Estimated by a model fitted to DFT

Calculations on the Cl<sub>i</sub>-As<sub>Ga</sub> complex in monoclinic gallium oxide with estimated DFT-HSE06 (remark: shallow levels aren't counted) yield a transition level ε(+/0) measured from the VBM of 2.94 eV.
With ML-estimated DFT-HSE06, we obtain for the Va<sub>Si</sub>-Al<sub>Si</sub> complex in α-quartz silica (No. 154) (remark: shallow levels aren't counted) a transition level ε(-/2-) measured from the VBM of 4.63 eV.
With surrogate DFT-HSE06, we obtain for the C<sub>O</sub>-Be<sub>Al</sub> complex in corundum (alumina) (remark: shallow levels aren't counted) a transition level ε(3+/2+) measured from the VBM of 2.6 eV.
With estimated DFT-HSE06, we obtain for the K<sub>i</sub>-Zn<sub>In</sub> complex in InGaZnO<sub>4</sub> (IGZO) (No. 10) (ordered alloy structure) (remark: shallow levels aren't counted) a transition level ε(+/0) measured from the VBM of 0.24 eV.